Predictions of a model fitted to DFT for real and hypothetical materials (not first-principles results)

Calculations on Sr3Ag6In5 (space group Immm) with ML-DFT-r2SCAN yield a daylight transmittance of a 10 nm film of 29.6 %.

With ML-DFT-r2SCAN, we obtain for RhMg2Au (space group R-3m) a daylight transmittance of a 10 nm film of 32.3 %.

Calculations on MgCo14Ni20B (space group P-3m1) with ML-DFT-r2SCAN yield a daylight transmittance of a 10 nm film of 20.6 %.

With ML-DFT-r2SCAN, we obtain for EuAlH3 (space group Pm-3m) a daylight transmittance of a 10 nm film of 63.5 %.